# Output of a DFT surrogate for possibly hypothetical materials

At the ML-DFT (r2SCAN) level, Mg9Nb3Ni4Mo8 (Cmmm) shows an absorption of a small sphere in water (700 to 1350 nm) of 3.8 μm²/μm³.
According to ML-DFT (r2SCAN), PmCo2Ge2 (I4/mmm) has an absorption of a small sphere in water (700 to 1350 nm) of 7.7 μm²/μm³.
At the ML-DFT (r2SCAN) level, Sr2RhAl3Ga4 (P-4m2) shows an absorption of a small sphere in water (700 to 1350 nm) of 5.7 μm²/μm³.
According to ML-DFT (r2SCAN), Zr2GaSi (P21/m) has an absorption of a small sphere in water (700 to 1350 nm) of 5.7 μm²/μm³.
According to ML-DFT (r2SCAN), CoPdZnLa (F-43m) has an absorption of a small sphere in water (700 to 1350 nm) of 4.7 μm²/μm³.
At the ML-DFT (r2SCAN) level, Y8As4P3S (R-3m) shows an absorption of a small sphere in water (700 to 1350 nm) of 4.6 μm²/μm³.
At the ML-DFT (r2SCAN) level, Li9Mg10Al14 (I-42d) shows an absorption of a small sphere in water (700 to 1350 nm) of 2.8 μm²/μm³.
According to ML-DFT (r2SCAN), Ta3O2Au2 (P-1) has an absorption of a small sphere in water (700 to 1350 nm) of 4.9 μm²/μm³.
At the ML-r²SCAN+rVV10 level, Sr2Cu (Pnma) shows an absorption of a small sphere in water (700 to 1350 nm) of 6.9 μm²/μm³.
At the ML-DFT (r2SCAN) level, Ca10Ta2Si3Ge4 (P-3m1) shows an absorption of a small sphere in water (700 to 1350 nm) of 4.5 μm²/μm³.
According to ML-DFT (r2SCAN), Sc2V6As (C2/m) has an absorption of a small sphere in water (700 to 1350 nm) of 4.3 μm²/μm³.
According to ML-DFT (r2SCAN), Nb3As2N (P4_132) has an absorption of a small sphere in water (700 to 1350 nm) of 3.9 μm²/μm³.
At the ML-DFT (r2SCAN) level, La2Ni2Al3 (C2/m) shows an absorption of a small sphere in water (700 to 1350 nm) of 5.4 μm²/μm³.
According to ML-DFT (r2SCAN), Co2RhIn (Amm2) has an absorption of a small sphere in water (700 to 1350 nm) of 4.5 μm²/μm³.
At the ML-DFT (r2SCAN) level, Pd3Zr2Mg2 (Immm) shows an absorption of a small sphere in water (700 to 1350 nm) of 5.1 μm²/μm³.
At the ML-DFT (r2SCAN) level, HfFeNiGa (F-43m) shows an absorption of a small sphere in water (700 to 1350 nm) of 6.0 μm²/μm³.
According to ML-DFT (r2SCAN), Rh6FCu (C2/m) has an absorption of a small sphere in water (700 to 1350 nm) of 2.1 μm²/μm³.
According to ML-DFT (r2SCAN), Ca2CuZn3Si4 (P-4m2) has an absorption of a small sphere in water (700 to 1350 nm) of 7.6 μm²/μm³.
According to ML-DFT (r2SCAN), In3Si20Sn (C2/m) has an absorption of a small sphere in water (700 to 1350 nm) of 2.8 μm²/μm³.
According to ML-DFT (r2SCAN), Ba4RhBi (P-1) has an absorption of a small sphere in water (700 to 1350 nm) of 7.1 μm²/μm³.
According to ML-DFT (r2SCAN), Zr4Rh5Au (C2/m) has an absorption of a small sphere in water (700 to 1350 nm) of 4.5 μm²/μm³.
According to ML-DFT (r2SCAN), Cs2Am3O6 (C2/m) has an absorption of a small sphere in water (700 to 1350 nm) of 7.3 μm²/μm³.
At the ML-DFT (r2SCAN) level, Ba4PdGe (Pmmn) shows an absorption of a small sphere in water (700 to 1350 nm) of 7.6 μm²/μm³.
According to ML-DFT (r2SCAN), Al4Cu3 (C2/m) has an absorption of a small sphere in water (700 to 1350 nm) of 3.8 μm²/μm³.
At the ML-DFT (r2SCAN) level, Mg7Sc7MnAu45 (C2/m) shows an absorption of a small sphere in water (700 to 1350 nm) of 4.1 μm²/μm³.
At the ML-DFT (r2SCAN) level, RbTi10N11 (R-3m) shows an absorption of a small sphere in water (700 to 1350 nm) of 8.2 μm²/μm³.
At the ML-DFT (r2SCAN) level, BeCrN3 (Cmcm) shows an absorption of a small sphere in water (700 to 1350 nm) of 4.5 μm²/μm³.
According to ML-r²SCAN+rVV10, Ru2BrCl5 (Pmmn) has an absorption of a small sphere in water (700 to 1350 nm) of 4.5 μm²/μm³.
According to ML-DFT (r2SCAN), Rh4Sn (I4/m) has an absorption of a small sphere in water (700 to 1350 nm) of 2.5 μm²/μm³.
At the ML-DFT (r2SCAN) level, Ba2Ge2Y2B (C2/m) shows an absorption of a small sphere in water (700 to 1350 nm) of 5.9 μm²/μm³.
At the ML-DFT (r2SCAN) level, Ga5Ru2Rh (I4/mmm) shows an absorption of a small sphere in water (700 to 1350 nm) of 6.2 μm²/μm³.
At the ML-r²SCAN+rVV10 level, La2Au2Sb (P4/mbm) shows an absorption of a small sphere in water (700 to 1350 nm) of 5.2 μm²/μm³.